Estimated by a model fitted to DFT

{"formula": "TaB₂ (0001) on top of V (100)", "xc": "estimated r2SCAN+rVV10", "work of separation W_sep [J m-2]": 6.2}
{"formula": "Fd-3m MgCu2(110) on Pm-3n W(110)", "xc": "estimated r2SCAN+rVV10", "work of separation W_sep [J m-2]": 4.64}
{"formula": "Ta₅N₆ (10-10) on top of GdNbO₄ (110)", "xc": "estimated r2SCAN+rVV10", "remark": "this method failed a lab check: work of separation", "work of separation W_sep [J m-2]": 2.12}
{"formula": "Co₂Al₉ (101) on top of GeSb₂Te₄ (0001)", "xc": "estimated r2SCAN+rVV10", "remark": "this method failed a lab check: work of separation", "work of separation W_sep [J m-2]": 1.13}
{"formula": "Cr(110) on Hf-ended HfB2(0001) (aluminium diboride structure)", "xc": "estimated r2SCAN+rVV10", "remark": "this method has passed no lab check, and failed one on pairs that react", "work of separation W_sep [J m-2]": 4.96}
{"formula": "KO (010) on top of CdZnTe₂ (100) [zincblende (110)]", "xc": "estimated r2SCAN+rVV10", "work of separation W_sep [J m-2]": 0.32}
{"formula": "SiTe₂ (10-10) on top of PdTe (0001)", "xc": "estimated r2SCAN+rVV10", "work of separation W_sep [J m-2]": 1.32}
{"formula": "Nb (110) on top of Zr₅Al₃C (10-10)", "xc": "estimated r2SCAN+rVV10", "work of separation W_sep [J m-2]": 3.97}
{"formula": "Y (0001)/NiGe (011) (MnP type) stack", "xc": "estimated r2SCAN+rVV10", "remark": "this method has passed no lab check, and failed one on pairs that react", "work of separation W_sep [J m-2]": 3.25}
{"formula": "P-6m2 TaN(10-10) on Fm-3m TaC(100)", "xc": "estimated r2SCAN+rVV10", "work of separation W_sep [J m-2]": 1.31}
{"formula": "SiS₂ (010) on top of MgGeP₂ (001)", "xc": "estimated r2SCAN+rVV10", "work of separation W_sep [J m-2]": 0.61}
{"formula": "body-centered cubic W (110) on top of HgCdTe₂ (100) [zincblende (110)]", "xc": "estimated r2SCAN+rVV10", "remark": "this method failed a lab check: work of separation", "work of separation W_sep [J m-2]": 2.13}